Machine-learning estimates, not calculations

* HfB₂ (0001) (P6/mmm)/PdAs₂ (111) (Pa3̄) interface: ML-estimated r2SCAN+rVV10 work of separation per unit area 3.8 J m-2
* Pt (110) (Fm3̄m)/TiC (100) (Fm3̄m) interface: ML-estimated r2SCAN+rVV10 work of separation per unit area 3.3 J m-2
* P6222 TaGe2(10-10) on Im-3m Fe(110): ML-estimated r2SCAN+rVV10 work of separation per unit area 3.5 J m-2
* P-4m2 AlInAs2(001) [zincblende (100)] on Pnma Sb2Se3(101): ML-estimated r2SCAN+rVV10 work of separation per unit area 0.5 J m-2
* Pb(001) on Si3N4(0001) (β-silicon nitride structure): ML-estimated r2SCAN+rVV10 (remark: this method failed its lab check) interface separation energy 0.7 J m-2
* BaZnF₄ (010) (Cmc2₁)/Ga₂AsP (001) (P4̄m2) [zincblende (100)] interface: ML-estimated r2SCAN+rVV10 work of separation per unit area 0.5 J m-2
* Pt (001)/B-terminated NbB₂ (0001) interface: ML-estimated r2SCAN+rVV10 (remark: this method has passed no lab check, and failed one on pairs that react) interface separation energy 4.7 J m-2
* Im-3m Nb(110) on I-42d AgAlSe2(101): ML-estimated r2SCAN+rVV10 (remark: this method failed a lab check: work of separation) work of separation per unit area 2.3 J m-2
* P63/m Nb3Se4(10-10) on Pm-3m NbO(110): ML-estimated r2SCAN+rVV10 work of separation per unit area 1.4 J m-2
* YSe (100) (Fm3̄m)/ScNiSb (100) (F4̄3m) interface: ML-estimated r2SCAN+rVV10 (remark: this method failed a lab check: work of separation) work of separation per unit area 1.2 J m-2
* Ho₂O₂Se (011̄1) (P3̄m1)/Sb₂Te₃ (0001) (R3̄m) interface: ML-estimated r2SCAN+rVV10 work of separation per unit area 0.3 J m-2
* F-43m SiC(110) on Pm-3m Na3OCl(100): ML-estimated r2SCAN+rVV10 work of separation per unit area 2.5 J m-2
* CaZn₂P₂ (101̄1) (P3̄m1)/SiS₂ (010) (Ibam) interface: ML-estimated r2SCAN+rVV10 work of separation per unit area 0.3 J m-2
* Fm-3m Al(111) on Pnma Ca2SiO4(010): ML-estimated r2SCAN+rVV10 (remark: this method failed a lab check: work of separation) work of separation per unit area 1 J m-2
* PrMg₂ (111) (Fd3̄m)/C (0001) (P6₃/mmc) interface: ML-estimated r2SCAN+rVV10 work of separation per unit area 0.8 J m-2
* ScB₁₂ (110) (Fm3̄m)/Ti₂O₃ (011̄2) (R3̄c) interface: ML-estimated r2SCAN+rVV10 work of separation per unit area 2.6 J m-2
* TaNi₃ (100) (Pmmn)/Nb₄N₅ (100) (I4/m) interface: ML-estimated r2SCAN+rVV10 work of separation per unit area 3 J m-2
* RuAl(110) on LiCl(001) (rock salt structure): ML-estimated r2SCAN+rVV10 (remark: this method failed a lab check: a work of adhesion's change between two substrates) interface separation energy 0.5 J m-2
* LaMg (100) (Pm3̄m)/Ti₂InN (0001) (P6₃/mmc) interface: ML-estimated r2SCAN+rVV10 work of separation per unit area 2.4 J m-2
* Sb₂Te (0001) (P3̄m1)/Sm₂O₂S (0001) (P3̄m1) interface: ML-estimated r2SCAN+rVV10 (remark: this method failed a lab check: work of separation) work of separation per unit area 0.4 J m-2
* Cmc21 MoP2(010) on P63/mmc BN(0001): ML-estimated r2SCAN+rVV10 (remark: this method failed a lab check: work of separation) work of separation per unit area 0.3 J m-2
* NbTe₂ (101̄) (C2/m)/ThN (100) (Fm3̄m) interface: ML-estimated r2SCAN+rVV10 work of separation per unit area 1.2 J m-2
* TbVO₄ (100) (I4₁/amd)/GaGeTe (0001) (R3̄m) interface: ML-estimated r2SCAN+rVV10 work of separation per unit area 0.3 J m-2
* P63/mcm Ti5Si3(10-10) on Pm-3m CsCl(110): ML-estimated r2SCAN+rVV10 (remark: this method failed a lab check: work of separation) work of separation per unit area 0.8 J m-2
* TbMg (100) (Pm3̄m)/Mg₂NF (001) (I4₁/amd) interface: ML-estimated r2SCAN+rVV10 (remark: this method failed a lab check: work of separation) work of separation per unit area 1.5 J m-2
* BaMg₂As₂ (101̄1) (P3̄m1)/K₂SO₄ (001) (Pnma) interface: ML-estimated r2SCAN+rVV10 work of separation per unit area 0.4 J m-2
* C2/m Al2O3(100) on I4/mmm Ba2PbO4(112): ML-estimated r2SCAN+rVV10 work of separation per unit area 0.9 J m-2
* Sb₂Te (0001) (P3̄m1)/ZrIr₃ (111) (Pm3̄m) interface: ML-estimated r2SCAN+rVV10 work of separation per unit area 2.1 J m-2
* I4/mmm In(101) on P4/mmm TaRu(110): ML-estimated r2SCAN+rVV10 work of separation per unit area 2.9 J m-2
* In₄Sn₃O₁₂ (011̄) (P1̄)/MgF₂ (110) (P4₂/mnm) interface: ML-estimated r2SCAN+rVV10 work of separation per unit area 1 J m-2
* Ir (111) (Fm3̄m)/K₂PtCl₆ (110) (Fm3̄m) interface: ML-estimated r2SCAN+rVV10 (remark: this method failed a lab check: work of separation) work of separation per unit area 0.8 J m-2
* Mo₃B₂ (100) (P4/mbm)/V₂GaC (101̄0) (P6₃/mmc) interface: ML-estimated r2SCAN+rVV10 work of separation per unit area 3.3 J m-2